Estimates, from a fitted model

# ML-estimated bulk modulus [GPa]; ML-estimated point of fusion [K]; ML-estimated linear thermal expansion coefficient [10⁻⁶ K⁻¹]; ML-estimated volume per atom [Å³]
PdBr, 32.1 760 26 23
zirconium telluride Zr3Te4, 64 1800 12 26
SmAl3Pb2S8, 38.3 1300 12 23
lutetium tantalum bromide LuTa2Br4, 31.2 1200 18 27
calcium yttrium tantalum oxide Ca2YTaO6, 150 2600 9 13.1
ordered CaO3Si0.5Sn0.5 (Fm-3m, #225), 184 2000 9 10.9
FeIr2O4, 195 1800 5.2 11.4
GdPd3B0.4356C0.0044, 146 1600 12 16.0
Ca(FeSi3)4, 149 1500 11 13.6
HfI4O12 (P4/n, #85), 35.8 850 24 15.4
sodium beryllium cadmium fluoride NaBe2CdF7, 48.1 940 17 12.1
ytterbium yttrium arsenide Yb2YAs3, 83 2000 12 24
vanadium dioxyfluoride, 31.5 770 22 12.1
GeBiTe3, 34.9 840 15 32
sodium mercury antimonide NaHgSb, 27.7 700 30 27
zinc beryllium telluride Zn0.9Be0.1Te, 53 1400 9 27
tantalum tungsten boride Ta0.1W0.9B (Cmcm, #63), 355 3000 6.0 10.3
praseodymium molybdenum nitride PrMoN2, 196 2100 9 13.2
VAlPt2 intermetallic, 222 1800 12 14.4
RbAl0.95B0.05Se2, 18.2 1000 27 31
nickel dioxide, 75 1300 9 9.8
Rb(FeSb3)4, 83 1100 15 23
MnAg2Mo3Pt4, 210 1700 9 15.4
Ti0.67Zr0.33 (P63/mmc), 97 1700 7.7 19.6